ZnNi₄Si₃ (P4/mmm, tetragonal) by ML-r2SCAN -> elastic stiffness constant C12 157 GPa
SnV₄ZrRa₂O₁₆ (C2/m, monoclinic) by ML-r2SCAN -> elastic stiffness constant C12 36 GPa
Ta₆ScTb₂ (Pbam, orthorhombic) by ML-r2SCAN -> elastic stiffness constant C12 84 GPa
Al3Ga4B2Pd2Pt (Pnnm) by ML-r2SCAN -> elastic stiffness constant C12 95 GPa
ScHfRuCu (P4mm) by ML-r2SCAN -> elastic stiffness constant C12 90 GPa
Hf6Zr2C (Fm-3m) by ML-r2SCAN -> elastic stiffness constant C12 90 GPa
PtRh₄Au₅ (P4/mmm, tetragonal) by ML-r2SCAN -> elastic stiffness constant C12 154 GPa
HCI₂Br (Pc, monoclinic) by ML-r²SCAN+rVV10 -> elastic stiffness constant C12 4 GPa